Surrogate-model predictions

{"compound": "monoclinic HfO2", "space_group": "P2_1/c", "system": "Be interstitial adjacent to Si replacing Hf", "method": "ML-hybrid DFT (HSE06)", "remark": "shallow levels aren't counted", "transition level above valence band (+2/0) [eV]": 3.92}